Values estimated by a neural network for possibly hypothetical materials (not first-principles results).

With ML-HSE06, we obtain for Dy2Sc14BiSb7S40 in P-4 an electronic contribution to the dielectric constant of 7.97.
With ML-r²SCAN+rVV10, we obtain for a film of HfMo2 (110) on PbSe (110) (remark: this method failed a lab check) a work of separation per unit area of 2.61 J m⁻².
Calculations on Ta2Se3Te6 in P-43m with ML-r²SCAN+rVV10 yield an effective mass of a hole (m*_h) of 1.47 m_0.
Calculations on Ba2Pd3Au4 in P6/mmm with ML-r2SCAN yield a modulus of rigidity (G) of 32.9 GPa.